1. Ba2B5O9(OH) [P1]: ML-DFT-r2SCAN high-frequency dielectric constant ε∞ (r2SCAN) 2.85
2. NaZn3Cd6I19 [Pmm2]: ML-DFT-r2SCAN high-frequency relative permittivity 4.16
3. Mg4CdSe5 [R-3c]: ML-DFT-r2SCAN high-frequency dielectric constant ε∞ (r2SCAN) 6.49
4. SrO2 [I4/mcm]: ML-DFT-r2SCAN high-frequency dielectric constant ε∞ (r2SCAN) 3.10
5. CaAu2SiTe4 [I222]: ML-DFT-r2SCAN high-frequency dielectric constant ε∞ (r2SCAN) 8.4
6. ordered Hg0.5Cd0.25Zn0.25Te [C2]: ML-DFT-r2SCAN high-frequency relative permittivity 10.6
7. Sr3InAs3 [Pnma]: ML-DFT-r2SCAN high-frequency dielectric constant ε∞ (r2SCAN) 8.9
8. K2Lu9Al15O52 [C222]: ML-DFT-PBEsol high-frequency relative permittivity 3.49
9. Ca2Co3Ni2As3O16 [P-1]: ML-DFT-r2SCAN high-frequency relative permittivity 4.64
10. Ba2CrF6 [Cmce]: ML-DFT-HSE06 high-frequency relative permittivity 2.38
11. PbHfGeO5 [C2/c]: ML-DFT-r2SCAN high-frequency dielectric constant ε∞ (r2SCAN) 4.42
12. IrBiP [P2_1/c]: ML-DFT-r2SCAN high-frequency relative permittivity 27.2
13. CrPbSnO6 [P4_2nm]: ML-DFT-HSE06 high-frequency relative permittivity 5.69
14. ZnV2O6 (zinc metavanadate) [P-31m]: ML-DFT-r2SCAN high-frequency dielectric constant ε∞ (r2SCAN) 8.1
15. C10H7NS [P1]: ML-DFT-r2SCAN high-frequency relative permittivity 3.27
16. GdScAl2O6 [Pmm2]: ML-DFT-r2SCAN high-frequency relative permittivity 4.08
17. ordered ZnSe0.25S0.75 [R3m]: ML-DFT-r2SCAN high-frequency dielectric constant ε∞ (r2SCAN) 5.64
18. CsSbSiS4 [P2_1/c]: ML-DFT-HSE06 high-frequency relative permittivity 4.71
19. ordered Na0.5Li1.5S [P-3m1]: ML-DFT-r2SCAN high-frequency dielectric constant ε∞ (r2SCAN) 3.63
20. Ca2GaF7 [Pnma]: ML-DFT-r2SCAN high-frequency dielectric constant ε∞ (r2SCAN) 2.11
21. Y2NiSiO6 [P2_1/c]: ML-DFT-HSE06 high-frequency relative permittivity 3.97
22. Gd2Mg4Zn3O10 [C2/m]: ML-DFT-HSE06 high-frequency relative permittivity 3.64
23. ordered Cs0.8K0.2TaO3 [Pm]: ML-r2SCANh high-frequency relative permittivity 4.03
24. V2Fe3Co2Sb3O20 [C2/m]: ML-HSE06, on the structure from r2SCAN+U high-frequency relative permittivity 4.86
25. TlCrF3 [C2/m]: ML-DFT-HSE06 high-frequency relative permittivity 3.25
26. LaHf3F15 [R3m]: ML-DFT-HSE06 high-frequency relative permittivity 2.26
27. Ga7O2F17 [C2]: ML-DFT-r2SCAN high-frequency dielectric constant ε∞ (r2SCAN) 2.42
28. K2NaAgRh2F12 [P2_1]: ML-DFT-HSE06 high-frequency relative permittivity 2.76
29. InFeS3 [Pnma]: ML-DFT-HSE06 high-frequency relative permittivity 7.75
30. MgInAlS4 [P4_122]: ML-DFT-r2SCAN high-frequency relative permittivity 5.65
31. GaGeO2N [C2/m]: ML-DFT-HSE06 high-frequency relative permittivity 4.11
32. LaCu3Co4O12 [Im-3]: ML-r2SCAN+U high-frequency relative permittivity 9.5